Estimates from a network trained on simulations (not simulated directly).

[ML-r²SCAN] Bi2MnPt7P2 (I4/mmm, tetragonal): reflectance at 650 nm = 62.0 %
[ML-r²SCAN] ZrCoPdIn (F-43m): reflectance at 650 nm = 46.9 %